## hexagonal Pr2Pt3Rh (P6_3/mmc)
ML-r²SCAN results
shear modulus of elasticity: 56 GPa